Surrogate-model predictions

ζ-Fe2N-structured Mo2C(110) with a Pt(111) overlayer by ML-predicted r²SCAN+rVV10 (remark: this method has passed no lab check, and failed one on pairs that react) → reversible work per unit area to separate the interface into two free surfaces 4.5 J m-2